Estimates from a network trained on simulations for possibly hypothetical materials (not first-principles results).

SnTe(110) [Fm$\bar{3}$m] deposited on BaTiO$_3$(110) [P4mm] | ML-r2SCAN+rVV10 (remark: this method failed a lab check) | ideal work of separation (W$_{sep}$) 0.6 J m⁻²
NbSi$_2$(0001) [P6$_2$22] deposited on CaS(100) [Fm$\bar{3}$m] | ML-r2SCAN+rVV10 (remark: this method failed a lab check) | ideal work of separation (W$_{sep}$) 1.0 J m⁻²
Ti$_2$GaC(0001) [P6$_3$/mmc] deposited on SrCaSi(100) [Pnma] | ML-r2SCAN+rVV10 (remark: this method failed a lab check) | ideal work of separation (W$_{sep}$) 1.6 J m⁻²
PtAl(100) [P2$_1$3] deposited on BiOBr(001) [P4/nmm] | ML-r2SCAN+rVV10 (remark: this method failed a lab check) | ideal work of separation (W$_{sep}$) 0.4 J m⁻²
ScNi$_2$(111) [Fd$\bar{3}$m] deposited on LaRh$_2$(111) [Fd$\bar{3}$m] | ML-r2SCAN+rVV10 (remark: this method failed a lab check) | ideal work of separation (W$_{sep}$) 3.7 J m⁻²
Sn(100) [I4$_1$/amd] deposited on Zn$_2$SnO$_4$(100) [Imma] [spinel (110)] | ML-r2SCAN+rVV10 (remark: this method failed a lab check) | ideal work of separation (W$_{sep}$) 1.2 J m⁻²
TbN(100) [Fm$\bar{3}$m] deposited on SiGe(110) [F$\bar{4}$3m] | ML-r2SCAN+rVV10 (remark: this method failed a lab check) | ideal work of separation (W$_{sep}$) 1.2 J m⁻²
Pm-3m NiAl(110) on Ima2 Ca2Al2O5(010) | ML-r2SCAN+rVV10 (remark: this method failed a lab check) | ideal work of separation (W$_{sep}$) 1.4 J m⁻²